Estimated by a model fitted to DFT

| formula | functional | remark | interfacial work of separation [J m⁻²] |
|---|---|---|---|
| cubic TaC (100)/cubic GaSb (100) stack | surrogate r²SCAN+rVV10 | this method failed a lab check: work of separation | 1.3 |
| pyrochlore Ca2Nb2O7 (110)/monoclinic ScNbO4 (110) stack | surrogate r²SCAN+rVV10 | - | 1.1 |
| tetragonal WSi2 (101)/hexagonal LiPd (10-11) stack | surrogate r²SCAN+rVV10 | - | 2.9 |
| orthorhombic Nb2C (100)/rhombohedral CuInO2 (01-12) stack | surrogate r²SCAN+rVV10 | this method failed a lab check: work of separation | 2.5 |
| cubic Nb3Pt (110)/γ′-Cu3Al (100) stack | surrogate r²SCAN+rVV10 | - | 3.7 |
| bcc Ta (110)/cubic ZrMo2 (100) stack | surrogate r²SCAN+rVV10 | - | 4.5 |
| P-3m1 Ag2F(10-10) on Fm-3m Rh2P(110) | surrogate r²SCAN+rVV10 | - | 1.7 |
| orthorhombic Au2O3 (100)/tetragonal PbTiO3 (100) stack | surrogate r²SCAN+rVV10 | - | 1.1 |
| Pd(001) on Ta-ended Ta2N(0001) (ε-Fe2N structure) | surrogate r²SCAN+rVV10 | this method has passed no lab check, and failed one on pairs that react | 6 |
| hexagonal SrPd5 (10-10)/tetragonal PtS (101) stack | surrogate r²SCAN+rVV10 | this method failed a lab check: work of separation | 2 |
| MAX-phase Ti2GaN (0001)/hexagonal ZrB2 (10-11) stack | surrogate r²SCAN+rVV10 | - | 4.2 |
| rhombohedral CuGaO2 (01-12)/rhombohedral LaCuO2 (01-12) stack | surrogate r²SCAN+rVV10 | - | 1.3 |